Read every value below as a machine-learned estimate of what the stated method would give, not as a calculation or measurement. Some random noise has been added.

Estimated HSE06 | substitutional Al on the Hf site adjacent to interstitial Co in monoclinic HfO2 | neutral-pair binding energy (positive when the pair is more stable than its separate neutral parts) | 4.9 eV
If you need the neutral complex binding energy for the Ti_i defect next to an interstitial Ti atom in Ge (Fd-3m), estimated HSE06 gives 1.7 eV.
For reference, the estimated HSE06 pair dissociation energy (energy needed to split the neutral pair into isolated neutral defects) for the nearest-neighbour pair of the N_O substitutional defect and Sr substituting for Ti in anatase TiO2 is 0.45 eV.
The estimated HSE06 value of the pair dissociation energy (energy needed to split the neutral pair into isolated neutral defects) for the nearest-neighbour pair of interstitial S and the Ag interstitial in AlN (P63mc) is 3.2 eV.
For the Nb(110)-on-polar orthorhombic hafnia-type ZrO2(100) interface carrying 1.0e15 H atoms per square centimetre (remark: not checked against measurements), estimated r2SCAN gives the relaxed work of separation (cost per unit area of detaching the film, with the impurity on the more favourable face) as 1.3 J/m2.
Note on the complex formed when interstitial H joins a vacancy decorated with one Be on adjacent substitutional sites in silicon: interstitial detachment energy (cost of moving the added interstitial far from the cluster, all species neutral) with estimated HSE06 is 3.0 eV.
